{"formula": "amorphous tellurium aluminum oxide (Al/(Te+Al) = 0.47)", "xc": "ML-r2SCAN+rVV10", "remark": "a learned potential made the glass", "formation energy E_f [eV atom⁻¹]": -1.97}
{"formula": "amorphous Ge27Sb9S64", "xc": "ML-r2SCAN+rVV10", "remark": "a learned potential made the glass", "formation energy E_f [eV atom⁻¹]": -0.27}
{"formula": "amorphous C30Al33Ni37 at 3.075 g/cm³", "xc": "ML-r2SCAN+rVV10", "remark": "a learned potential made the glass", "formation energy E_f [eV atom⁻¹]": 0.17}
{"formula": "a-Si–Te–S (10 at.% Si, 65 at.% Te and 25 at.% S)", "xc": "ML-r2SCAN+rVV10", "remark": "a learned potential made the glass", "formation energy E_f [eV atom⁻¹]": -0.07}
{"formula": "a-Sn-In-Ga-O (cation ratio Sn:In:Ga = 58:25:17)", "xc": "ML-r2SCAN+rVV10", "remark": "a learned potential made the glass", "formation energy E_f [eV atom⁻¹]": -1.79}
{"formula": "Nb–Pd metallic glass (79 at.% Nb and 21 at.% Pd)", "xc": "ML-r²SCAN", "remark": "a learned potential made the glass", "formation energy E_f [eV atom⁻¹]": 0.05}
{"formula": "amorphous Ir44Hf28Al28 oxide", "xc": "ML-r2SCAN+rVV10", "remark": "a learned potential made the glass", "formation energy E_f [eV atom⁻¹]": -2.62}
{"formula": "amorphous Si67Ag9Ge9Te15", "xc": "ML-r2SCAN+rVV10", "remark": "a learned potential made the glass", "formation energy E_f [eV atom⁻¹]": 0.21}
{"formula": "a-HfAlSiON (22.6 at.% Hf, 7.8 at.% Al, 6.7 at.% Si, 48.5 at.% O and 14.5 at.% N)", "xc": "ML-r2SCAN+rVV10", "remark": "a learned potential made the glass", "formation energy E_f [eV atom⁻¹]": -2.99}
{"formula": "a-Si–P–N (22 at.% Si, 60 at.% P and 18 at.% N, mass density 2.363 g cm⁻³)", "xc": "ML-r2SCAN+rVV10", "remark": "a learned potential made the glass", "formation energy E_f [eV atom⁻¹]": -0.17}
{"formula": "a-Sn-Ga-In-O (cation ratio Sn:Ga:In = 48:30:22)", "xc": "ML-r2SCAN+rVV10", "remark": "a learned potential made the glass", "formation energy E_f [eV atom⁻¹]": -1.83}
{"formula": "amorphous zirconium yttrium hafnium oxide (Y/(Zr+Y+Hf) = 0.11, Hf/(Zr+Y+Hf) = 0.07)", "xc": "ML-r2SCAN+rVV10", "remark": "a learned potential made the glass", "formation energy E_f [eV atom⁻¹]": -3.70}
{"formula": "amorphous tantalum gallium niobium oxide (Ga/(Ta+Ga+Nb) = 0.2, Nb/(Ta+Ga+Nb) = 0.1)", "xc": "ML-r2SCAN+rVV10", "remark": "a learned potential made the glass", "formation energy E_f [eV atom⁻¹]": -2.85}
{"formula": "a-Ge–Te–Se (54 at.% Ge, 10 at.% Te and 36 at.% Se)", "xc": "ML-r2SCAN+rVV10", "remark": "a learned potential made the glass", "formation energy E_f [eV atom⁻¹]": -0.05}
{"formula": "amorphous titanium calcium hafnium oxide (Ca/(Ti+Ca+Hf) = 0.34, Hf/(Ti+Ca+Hf) = 0.27)", "xc": "ML-r2SCAN+rVV10", "remark": "a learned potential made the glass", "formation energy E_f [eV atom⁻¹]": -3.48}
{"formula": "a-Hf–Se–S (44 at.% Hf, 48 at.% Se and 8 at.% S)", "xc": "ML-r2SCAN+rVV10", "remark": "a learned potential made the glass", "formation energy E_f [eV atom⁻¹]": -1.35}
{"formula": "amorphous Si46C54 at 2.255 g/cm³", "xc": "ML-r2SCAN+rVV10", "remark": "a learned potential made the glass", "formation energy E_f [eV atom⁻¹]": 0.39}
{"formula": "a-Ba–Ge–Si–As (27 at.% Ba, 53 at.% Ge, 12 at.% Si and 8 at.% As)", "xc": "ML-r2SCAN+rVV10", "remark": "a learned potential made the glass", "formation energy E_f [eV atom⁻¹]": -0.39}
{"formula": "amorphous silicon germanium strontium oxide (Ge/(Si+Ge+Sr) = 0.14, Sr/(Si+Ge+Sr) = 0.07)", "xc": "ML-r2SCAN+rVV10", "remark": "a learned potential made the glass", "formation energy E_f [eV atom⁻¹]": -2.82}
{"formula": "a-Ga–Sb–Te–Se (12 at.% Ga, 27 at.% Sb, 55 at.% Te and 6 at.% Se)", "xc": "ML-r2SCAN+rVV10", "remark": "a learned potential made the glass", "formation energy E_f [eV atom⁻¹]": -0.10}
{"formula": "amorphous Ta85Si15", "xc": "ML-r²SCAN", "remark": "a learned potential made the glass", "formation energy E_f [eV atom⁻¹]": -0.04}
{"formula": "amorphous Ti70B20C10", "xc": "ML-r²SCAN", "remark": "a learned potential made the glass", "formation energy E_f [eV atom⁻¹]": -0.30}
{"formula": "amorphous silicon tellurium boron aluminum oxide (Te/(Si+Te+B+Al) = 0.3, B/(Si+Te+B+Al) = 0.17, Al/(Si+Te+B+Al) = 0.13)", "xc": "ML-r2SCAN+rVV10", "remark": "a learned potential made the glass", "formation energy E_f [eV atom⁻¹]": -2.32}
{"formula": "amorphous Ti45Al37Ge18 oxide", "xc": "ML-r2SCAN+rVV10", "remark": "a learned potential made the glass", "formation energy E_f [eV atom⁻¹]": -2.96}